Surrogate-model predictions

ML-HSE06 run on 4H-silicon carbide (space group P63mc), Cu_i–P_Si complex finished: association energy for EF at the CBM (positive if bound) = 0.84 eV
ML-predicted HSE06 run on zinc-blende ZnS (space group F-43m), P on S's site next to interstitial C finished: association energy for neutral defects (positive if bound) = 1.95 eV